ML-r2SCAN+rVV10 gives CuZn6AlSe8 (No. 216) a bulk modulus B of 69 GPa.

ML-r2SCAN+D3 gives amorphous Si10Ga8Se54Te28 (remark: a learned potential made the glass) an estimated band gap excluding tail states of 1.25 eV.

ML-DD-RSH-CAM with spin-orbit coupling predicts that LiCaP (Pnma) has an estimated electronic band gap of 2.05 eV.

ML-r2SCAN predicts that the (011) surface plane of CaYRhGa (No. 38) has a work function of 2.83 eV.

ML-r2SCAN with HSE06 band edges gives La on Tb's site in Tb2CdS4 (Fd-3m) (in the growth that favours it most) (remark: further charges may be stable) a formation energy with the Fermi level at midgap of 0.33 eV.

ML-HSE06 predicts that yttrium niobate (YNbO4) (No. 15) has an estimated electronic band gap of 5.23 eV.

ML-HSE06 gives Cd2MgO3 (No. 44) an estimated electronic band gap of 1.85 eV.

ML-r2SCAN+rVV10 gives La2TiS5 (No. 139) an estimated electronic band gap of 0.00 eV.

ML-r2SCAN gives K10Na6Pu5Ag4S20 (Fdd2) an electron effective mass of 12.6 m_0.

an ML model of a dielectric-dependent hybrid with spin–orbit coupling gives the β-AlGaO3–β-Ga0.5Al1.5O3 heterointerface grown on β-In0.25Ga1.75O3(001) (remark: this method failed a lab check) a valence band offset ΔEv (positive if lower in β-Al1.5Ga0.5O3) of 0.19 eV.

ML-r2SCAN gives HfZr3Sn4Pt4Rh4 (F-43m) a shear modulus μ of 39.5 GPa.

ML-r2SCAN gives amorphous Ni–Hf–B–P (70 at.% Ni, 5 at.% Hf, 11 at.% B and 14 at.% P) (remark: a learned potential made the glass) a gravimetric density of 8.64 g/cm³.

ML-r2SCAN+rVV10 predicts that I-42m V3S(100) on P63/mmc Zn(10-10), fit 3 (remark: this method failed a lab check) has a work of separation per unit area of 2.49 J/m2.

ML-HSE06 on a learned potential's paths gives Be migration by the interstitial mechanism in BeS (F-43m) (charge: 2, path: the easiest) a diffusion barrier of 0.78 eV.

ML-r2SCAN and r2SCAN+rVV10 predicts that GePSe (No. 12) has a low-frequency dielectric constant of 10.7.

ML-PBEsol gives Ga4Ru9V7 (No. 123) a bulk modulus B of 246 GPa.